Estimates from a network trained on simulations (not calculations):

Calculations on BaScCuS3 (C2/m) with ML-r2SCAN and r2SCAN+rVV10 yield a high-frequency dielectric constant of 7.06.
With ML-r2SCAN, we obtain for HoKO₂ (No. 14) a high-frequency dielectric constant of 3.24.